Output of a DFT surrogate for real and hypothetical materials (not simulated directly)

crystal  method  remark  effective work function [eV]
Nb3Co on top of a-SiO2  ML-r2SCAN meta-GGA  a learned potential made the glass; this method failed a lab check  3.93